Wherever a method is named below, the value is a machine-learned estimate of what it would give, not a calculation or measurement. Some random noise has been added.

In estimated DFT-HSE06, the pair binding energy (energy cost of separating the pair) for neutral defects associated with a defect pair of a substitutional Cd impurity at the Ge site and a substitutional Br impurity at the Ge site (Cd_Ge–Br_Ge) in zinc-blende SiGe (an ordered alloy) is 1.6 eV.
At the estimated DFT-r2SCAN level, the minimum segregation energy (interface minus semiconductor interior, at the most favourable site) for sulfur substituting for Ge at the junction of TiAl3 (D022) and Ge(001) (remark: an idealized interface) is about -1.8 eV.
Our estimated DFT-HSE06 estimate of the binding energy (positive if they attract) (between neutral defects) for the (Cr_{Zn} + Hᵢ) complex in wurtzite zinc oxide (P6₃mc) is about 1.2 eV.
Based on estimated DFT-r2SCAN, the dopant segregation energy (best interface site relative to the semiconductor interior, negative if the interface is preferred) for tin on a host lattice site at the plane of contact between ScSi (CrB type) and Ge(110) (remark: an idealized interface) is estimated at about 0.0 eV.
The pairing energy for neutral pair from neutral constituents (energy cost of separating the pair) obtained with estimated DFT-HSE06 for N on P's site next to interstitial Ni in zinc-blende GaP (F-43m) is 0.7 eV.
The table lists the estimated DFT-r2SCAN segregation energy for the NiSi (MnP type)/Ge(110) heterointerface hosting an extra nickel atom between lattice sites (remark: an idealized interface) as -1.5 eV.
For Ag(111) on MgAl2O4(001) with 1.4e15 oxygen atoms per square centimetre between them (remark: this method failed a lab check: a work of adhesion's change between two substrates), we find the estimated r²SCAN+rVV10 film-substrate work of separation (including relaxation, with the impurity remaining on the surface where it is more stable) to be 0.6 J/m².
For the dopant segregation energy (best interface site relative to the semiconductor interior, negative if the interface is preferred) for CuS2 on Si(110) with substitutional carbon at the interface (remark: an idealized interface), the estimated DFT-r2SCAN value is -0.4 eV.
As for a nitrogen vacancy complexed with an aluminum substitutional on silicon in Si$_{2}$N$_{2}$O (Cmc2$_{1}$), the binding energy of the complex (neutral pair from neutral constituents, positive means attraction) with estimated DFT-HSE06 comes out at about 3.08 eV.
In this work, the pairing energy for neutral defects (positive = bound) for La on Sc's site next to interstitial Cu in cubic Sc2O3 (Ia-3) at the estimated DFT-HSE06 level is 0.9 eV.
